Surrogate-model predictions

At the ML-estimated r2SCAN+rVV10 level, PbClF(001) [P4/nmm]/LiCoO2(10-14) [R-3m] shows a W_sep of 0.5 J m⁻².

According to ML-estimated r2SCAN+rVV10, Zr3Te(110) [I-4]/YAg(100) [Pm-3m] has a W_sep of 2.7 J m⁻².

According to ML-estimated r2SCAN+rVV10, P-3m1 La2O3(01-11) on R-3m RbDyS2(11-20) has a W_sep of 1.1 J m⁻².

At the ML-estimated r2SCAN+rVV10 level, HfH2(101) [I4/mmm]/Zr2InN(10-10) [P6_3/mmc] shows a W_sep of 1.4 J m⁻².

According to ML-estimated r2SCAN+rVV10, RbLuS2(0001) [R-3m]/Ag3PS4(100) [Pmn2_1] has a W_sep of 0.5 J m⁻².

According to ML-estimated r2SCAN+rVV10, YGa2(0001) [P6/mmm]/Zr2InN(0001) [P6_3/mmc] has a W_sep of 3.3 J m⁻².

According to ML-estimated r2SCAN+rVV10, TaC(100) [Fm-3m]/Cs(100) [Im-3m] has a W_sep of 0.6 J m⁻².

At the ML-estimated r2SCAN+rVV10 level, P63/mmc Ti2GaN(10-11) on P6/mmm AlB2(0001) shows a W_sep of 3.8 J m⁻².